Surrogate-model predictions

- Ge, (Cl_i–Mn_i) defect complex: ML-HSE binding energy (positive if they attract) (between neutral defects) 1.02 eV